Estimates for ideal, clean interfaces

YP (100)/Zr5Ge3 (10-10) interface by ML-estimated r2SCAN+rVV10 => work of separation 2.3 J/m²
MnPd (101)/Mg (0001) interface by ML-estimated r2SCAN+rVV10 => work of separation 2.5 J/m²
WSi2 (101)/Tc (10-10) interface by ML-estimated r2SCAN+rVV10 => work of separation 4.9 J/m²
GeSb2Te4 (0001)/cubic CdSe (111)A interface by ML-estimated r2SCAN+rVV10 => work of separation 0.3 J/m²
I4/mmm Pt2Si(101) on C2/m Y2Si2O7(110) by ML-estimated r2SCAN+rVV10 (remark: this method failed a lab check: work of separation) => work of separation 0.9 J/m²
PdTe (10-10)/TbN (100) interface by ML-estimated r2SCAN+rVV10 (remark: this method failed a lab check: work of separation) => work of separation 0.9 J/m²
monoclinic Al2O3 (100)/CeO2 (110) interface by ML-estimated r2SCAN+rVV10 => work of separation 1.1 J/m²
As2Se3 (010)/TmNiSb (110) interface by ML-estimated r2SCAN+rVV10 => work of separation 1.3 J/m²
fcc Co (110)/rhombohedral LaAlO3 (11-20) interface by ML-estimated r2SCAN+rVV10 (remark: this method failed a lab check: work of separation) => work of separation 1.3 J/m²
Pt2Si (101)/Al (111) interface by ML-estimated r2SCAN+rVV10 => work of separation 2.9 J/m²
Mo(110) on Al-ended V2AlC(0001) (211 MAX structure) by ML-estimated r2SCAN+rVV10 (remark: this method has passed no lab check, and failed one on pairs that react) => work of separation 4.5 J/m²
KF (100)/Y3TaO7 (010) interface by ML-estimated r2SCAN+rVV10 => work of separation 0.6 J/m²
Mg (0001)/ZnO (10-10) interface by ML-estimated r2SCAN+rVV10 (remark: this method failed a lab check: work of separation) => work of separation 1.8 J/m²
TmAu (111)/ScAlN2 (100) [wurtzite (11-20)] interface by ML-estimated r2SCAN+rVV10 (remark: this method failed a lab check: work of separation) => work of separation 2 J/m²
ScB12 (111)/KNdTe2 (0001) interface by ML-estimated r2SCAN+rVV10 (remark: this method failed a lab check: work of separation) => work of separation 0.6 J/m²
Pt6Si5 (001)/CaCrO4 (110) interface by ML-estimated r2SCAN+rVV10 (remark: this method failed a lab check: work of separation) => work of separation 1 J/m²